* Lu$_2$FeIrC$_4$(100) surface (#25): ML-RPBE adsorption energy of atomic oxygen at the GGA-RPBE level -1.16 eV
* CdGaSiAs$_3$ (#20): ML-DFT-HSE06 formation energy -0.25 eV per atom
* amorphous Hf–Zr–Sc–O (23.1 at.% Hf, 7.1 at.% Zr, 3.7 at.% Sc and 66 at.% O): ML-r²SCAN+rVV10 (remark: a learned potential made the glass) E$_{form}$ -3.73 eV per atom
* Ba$_2$PdAuSb$_2$ (#187): ML-r²SCAN+rVV10 K$_0$ 56 GPa
* monolayer ZrS2 on Zr(0001): ML-r²SCAN+rVV10 with HSE06 band edges (remark: this method failed a lab check) barrier height Φ$_{Bn}$ 0.56 eV
* C2/c BiVO4(010) on P4/nmm Bi2OS2(001): ML-r²SCAN+rVV10 (remark: this method failed a lab check) ideal work of separation (W$_{sep}$) 0.66 J/m^2
* a-B$_{28}$Cr$_8$Fe$_{52}$Nb$_{12}$: ML-DFT-r2SCAN (remark: a learned potential made the glass) mass density 7.29 g/cc
* Ti$_3$VS$_6$ (#148): ML-DFT-r2SCAN plasma frequency 1.94 eV